| Crystal | Symmetry | Functional | F_vib(50 K) [meV atom⁻¹] |
|---|---|---|---|
| C4H8I2NpO3 | C2/c | ML-r²SCAN+rVV10 | 187.1 |
| C4H10SrCl4F6N2 | C2/c | ML-r²SCAN+rVV10 | 174.2 |
| KSr4Al3(BO3)6 | R-3 | ML-r2SCAN | 96.4 |
| RbFeAlF6 | Pnma | ML-r2SCAN | 52.9 |
| Ag3Rb5Br8 | R-3m | ML-r²SCAN+rVV10 | 11.8 |
| SrYNpO6 | P-31c | ML-r2SCAN | 57.3 |
| Na2BeH4 | P2_1/c | ML-r2SCAN | 130.4 |
| FrZnBP2O8 | P-1 | ML-r2SCAN | 95.3 |